# Machine-learning estimates for materials that may not exist

At the ML-r2SCAN level, SrYZnSi8Pt [R3m] shows a volume of 19.3 Å³ per atom.

At the ML-r2SCAN level, BaLaGe2 [Cmcm] shows a volume of 30.7 Å³ per atom.

At the ML-r2SCAN level, NbCr2Sb [Cmcm] shows a volume of 17.7 Å³ per atom.

According to ML-r2SCAN, Ca2TeO5 [Pnma] has a volume of 12.7 Å³ per atom.